Estimates from a network trained on simulations for possibly hypothetical materials:

compound  symmetry  case  theory  remark  result
La15Co8Ag6Ru3Pt3  Pm-3m  -  ML-r2SCAN  -  formation energy per atom -0.3 eV atom⁻¹
Ga0.35Te0.65 glass  -  -  ML-r²SCAN+rVV10  a learned potential made the glass  formation energy relative to the pure elements -0.2 eV atom⁻¹
tetragonal Ba2LaAgF8  I4/mmm  -  ML-r2SCAN  -  CBM effective mass 0.7 m0
tetragonal La2Pt3AuSb4  P-4m2  -  ML-r2SCAN  -  ħω_p 3.5 eV
cadmium (0001)/Pd-terminated PdCoO2 (0001) interface  -  -  ML-r²SCAN+rVV10  this method failed a lab check  work of separation 3.3 J m-2
Sr2Cd3(PO4)2(TeO3)2  P21/c  -  ML-r²SCANh  without LO-TO splitting  top zone-centre optical mode 1081 cm⁻¹
rhombohedral Y2P4O13  R-3m  -  ML-r2SCAN  -  low-frequency dielectric constant 6.2
Cs3La4TlSi4S16  P21  -  ML-r²SCAN+rVV10  -  effective hole mass 4 m0
triclinic La8BiGa7O24  P-1  -  ML-HSE06  -  formation energy per atom -2.7 eV atom⁻¹
orthorhombic Sr2PdO4  Cmmm  -  ML-r²SCAN+U and HSE06  -  high-frequency relative permittivity 4.3
PdP2O7  P-1  -  ML-r2SCAN  -  CBM effective mass 1.6 m0
monoclinic Ac16As4Se3S9  P2/m  (10-1) facet  ML-r2SCAN  -  surface formation energy 0.6 J m-2
Co2FeAl  Fm-3m  (110) surface  ML-r2SCAN  -  energy of oxygen adsorption with the regularized-restored SCAN (r²SCAN) functional -0.9 eV
GdScO3  Pnma  (121) surface  ML-r²SCAN+rVV10  -  valence band maximum below the vacuum level 6.3 eV
orthorhombic PbCa6Bi2SiO6  Cmcm  -  ML-r2SCAN  -  estimated electronic band gap 0.5 eV
Cd0.0625Mg0.9375S/Al0.3125Ga0.6875As0.9375Sb0.0625 on Ge(001)  -  -  ML-HSE06 with spin–orbit coupling  this method failed a lab check  band offset VBM(first layer) − VBM(second layer) -2.3 eV